Estimated by a model fitted to DFT

{"compound": "monoclinic HfO2", "system": "Te replacing an O atom beside Lu substituting for Hf", "method": "ML-estimated HSE06", "remark": "shallow levels aren't counted", "ε(+7/+5) − E_V [eV]": 0.55}